Machine-learning estimates for possibly hypothetical materials.

When rock-salt lithium fluoride (T/K = 300) is calculated with ML-r²SCAN, the lattice thermal conductivity without isotope scattering is 15.0 W/mK.
When Y3ScC2S2 [P3m1] is calculated with ML-r2SCAN+rVV10, the direction-averaged phonon thermal conductivity of the isotopically pure crystal at 300 K from the Boltzmann transport equation with r2SCAN is 8.8 W/mK.
We ran ML-r2SCAN+rVV10 on Zn2InNS2 [Imm2] (temperature: 300) and found that its direction-averaged phonon thermal conductivity of the isotopically pure crystal at 300 K from the Boltzmann transport equation with r2SCAN is 20.8 W/mK.
When ReAlGe [P4/nmm, #129] (T/K = 300) is calculated with ML-r²SCAN, the lattice thermal conductivity without isotope scattering is 19.5 W/mK.
We ran ML-r²SCAN on ZnGaAsS [Pmm2, #25] (T/K = 300) and found that its lattice thermal conductivity without isotope scattering is 18.3 W/mK.
We ran ML-r²SCAN on Zr₂Rh₂BiSb [Pm, #6] (temperature: 300) and found that its direction-averaged phonon thermal conductivity of the isotopically pure crystal at 300 K from the Boltzmann transport equation with r2SCAN is 11.5 W/mK.
When PrFe3CoSb12 [R-3] (temperature: 300) is calculated with ML-r²SCAN, the direction-averaged phonon thermal conductivity of the isotopically pure crystal at 300 K from the Boltzmann transport equation with r2SCAN is 2.81 W/mK.
When LiSr₂NH₂ [Pnma, #62] (T/K = 300) is calculated with ML-r²SCAN, the lattice thermal conductivity without isotope scattering is 3.8 W/mK.
When RuPS [Pbca] is calculated with ML-r2SCAN+rVV10, the direction-averaged phonon thermal conductivity of the isotopically pure crystal at 300 K from the Boltzmann transport equation with r2SCAN is 38 W/mK.
When Ca₂C₂Te [C2/m, #12] (T/K = 300) is calculated with ML-r²SCAN, the lattice thermal conductivity without isotope scattering is 3.14 W/mK.
When BaAgPS₄ [I-4, #82] is calculated with ML-r2SCAN+rVV10, the direction-averaged phonon thermal conductivity of the isotopically pure crystal at 300 K from the Boltzmann transport equation with r2SCAN is 0.55 W/mK.
When NaLaCoMoO₆ [P2₁, #4] (T/K = 300) is calculated with ML-r2SCAN+U, the lattice thermal conductivity without isotope scattering is 2.90 W/mK.
We ran ML-r²SCAN on KTaMoO6 [Ima2] and found that its direction-averaged phonon thermal conductivity of the isotopically pure crystal at 300 K from the Boltzmann transport equation with r2SCAN is 1.52 W/mK.
We ran ML-r2SCAN+rVV10 on SrLi3NbSb2Se8 [P21/m] (at 300 K) and found that its lattice thermal conductivity without isotope scattering is 0.93 W/mK.
We ran ML-r2SCAN+rVV10 on Na₃AuH₄ [Pmn2₁, #31] and found that its direction-averaged phonon thermal conductivity of the isotopically pure crystal at 300 K from the Boltzmann transport equation with r2SCAN is 1.36 W/mK.
We ran ML-r2SCAN+rVV10 on Cs₂Lu₂CdHgSe₆ [Cmce, #64] and found that its direction-averaged phonon thermal conductivity of the isotopically pure crystal at 300 K from the Boltzmann transport equation with r2SCAN is 0.73 W/mK.